Estimates, from a fitted model

# ML-estimated band gap [electron volts]; ML-estimated Debye temperature [K]; ML-estimated ΔH_f [eV/atom]; ML-estimated bulk modulus [GPa]
AlBiSe3 (space group R-3m, #166): 1.0 189 -0.65 37.1
Na2Ge1.94Si0.06Se5: 2.4 176 -0.69 19.9
ZnTm2Se4: 1.9 223 -1.73 62
K10Pd5I18Cl12: 1.3 132 -1.04 15.9
PrMo2O9: 2.9 300 -2.32 50
BiOBr0.89I0.11: 2.3 163 -1.15 41.9
KTbO2: 5.4 394 -3.04 85
Ga4Ge0.02Sn0.98S7 (space group Pc, #7): 3.2 269 -0.84 36.5
Ce2C0.98N3ClO0.02: 2.9 306 -1.62 82
Mn2C3.5Pb3.5S2O7: 2.6 229 -1.11 47.5
NiO0.78F0.22: 3.8 526 -1.37 172
CuH8I2O10 (space group P21/c): 3.1 302 -0.73 27.5
Mn0.6Pd0.4I2O6: 1.9 240 -0.64 36.6
Mg0.82Cd0.18Ag2GeS4: 2.6 244 -0.62 58
RbNdGeSe4: 2.3 173 -1.33 22.2
Ge0.1Pb0.88Se0.9S0.12: 0.34 167 -0.47 45.3
Ga0.96Al0.04N: 3.4 633 -0.76 201
InScS3: 2.1 268 -1.45 46.4
BaAu2S1.97Al0.03: 2.5 131 -1.00 38.1
Li1.92Na0.08CO3: 7.1 528 -2.09 38.2
Ag5.12Ba6Sn1.88S16: 2.0 221 -1.22 44.1
Tb0.49Lu0.51VO4: 3.6 408 -3.16 135
Gd3InO7: 4.3 373 -3.23 149
Ba4Tb6Pd7O27: 1.4 384 -2.22 138